Estimates for ideal, clean interfaces

formula; theory; remark; ideal work of separation [J m-2]
Pnma Co2Si(101) on P63/mmc Tb(10-10); estimated r2SCAN+rVV10; -; 3.95
Be(0001)/In2O3(0001) (corundum type); estimated r2SCAN+rVV10; this method failed a lab check: a work of adhesion's change between two substrates; 1.43
Cmcm Zr3AlN(021)/Im-3m Na(110) interface; estimated r2SCAN+rVV10; -; 1.21
Pnma Nb2C(100)/I4/mcm Pt3Ge(211) interface; estimated r2SCAN+rVV10; -; 4.24
Cmcm ScSi(001)/Fm-3m Pt(110) interface; estimated r2SCAN+rVV10; -; 5.03
Cmcm CaTi2O4(010)/Pnma SrCaSn(100) interface; estimated r2SCAN+rVV10; this method failed a lab check: work of separation; 1.22
P4/mmm CuAu(001)/P6_3/mmc Lu(10-10) interface; estimated r2SCAN+rVV10; -; 3.89
P6_3/mmc AuSn(10-10)/P4_2/mmc PtS(101) interface; estimated r2SCAN+rVV10; this method failed a lab check: work of separation; 1.29